These calculated values have been blurred a little, so none is exact.

For interstitial N next to interstitial N in 4H-SiC (P63mc) (remark: N_i can rearrange into a lower defect), the pairing energy (energy released on pairing) for neutral defects at the approximate HSE06 level of theory is about 2.44 eV.
The table lists the approximate HSE06 pairing energy (energy released on pairing) for neutral defects for a defect pair of O substituting for As and Se substituting for As in GaAs (remark: the host may rearrange around O_As–Se_As(0)) as about 1.27 eV.
Evaluating the pairing energy (energy released on pairing) for neutral defects for Be on Ga's site next to Zn on Ga's site in β-Ga2O3 (C2/m) with approximate HSE06 gives about 0.6 eV.
The pairing energy (energy released on pairing) for neutral defects for a defect pair of Ge substituting for Ga and In substituting for Ga in monoclinic Ga₂O₃, according to approximate HSE06, is -0.2 eV.
We report the approximate HSE06 pairing energy (energy released on pairing) for neutral defects for Al on Zn's site next to Al on Zn's site in zinc-blende ZnSe (F-43m) as about -0.20 eV.
Checked the approximate HSE06 pairing energy (energy released on pairing) for neutral defects for a defect pair of a S substitutional and interstitial Ni in Si and got 0.67 eV.
Density functional theory with approximate HSE06 puts the pairing energy (energy released on pairing) for neutral defects for a defect pair of F substituting for O and W substituting for In in monoclinic InGaZnO₄ (P2/m, ordered alloy) at 0.18 eV.
When a defect pair of Mg substituting for In and Ti substituting for In in bixbyite In₂O₃ is treated with approximate HSE06, the pairing energy (energy released on pairing) for neutral defects is 2.0 eV.
What does approximate HSE06 give for the pairing energy (energy released on pairing) for neutral defects of Si on As's site next to Sn on Ga's site in zinc-blende GaAs (F-43m)? about 1.2 eV.
Result for a defect pair of C substituting for O and Sr substituting for Hf in monoclinic ordered Hf₀.₅Zr₀.₅O₂ (Pc, ordered alloy), approximate HSE06 level, pairing energy (energy released on pairing) for neutral defects: about 4.61 eV.
For a defect pair of B substituting for Si and interstitial H in sinoite (Si₂N₂O), the pairing energy (energy released on pairing) for neutral defects at the approximate HSE06 level of theory is about 4.77 eV.
